# Machine-learning estimates for possibly hypothetical materials (not first-principles results)

We ran ML-r2SCAN+rVV10 on Pnma SrZrO3(010) on Fm-3m BaO(100) (remark: this method failed a lab check) and found that its ideal work of separation (W_sep) is 2.86 J/m².

When the junction between Mg0.0625Cd0.9375Te and Zn0.4375Cd0.0625Mg0.5Te, coherently strained to (110)-oriented In0.75Al0.25Sb is calculated with ML-HSE06 + spin-orbit coupling (remark: this method failed a lab check), the electron barrier from Cd0.9375Mg0.0625Te into Zn0.4375Cd0.0625Mg0.5Te is 0.47 eV.